Predictions of a model fitted to DFT for known or invented materials (not first-principles results).

formula & functional & remark & conduction-band offset ΔE$_{c}$ (Zr$_{0.9}$Er$_{0.1}$O$_{1.95}$ relative to InGaSb$_{2}$) [eV] \\
\hline
InGaSb$_{2}$ covered by Zr$_{0.9}$Er$_{0.1}$O$_{1.95}$ & ML-r2SCAN with hybrid band edges & a learned potential made the glass; this method failed a lab check; 4f levels left out & 2.4 \\